Zn2GaAg in P4/mmm by ML-r²SCAN => average interband ε₂ between 800 and 2500 nm 52
Nb3Fe2P2 in R3m by ML-r²SCAN => average interband ε₂ between 800 and 2500 nm 45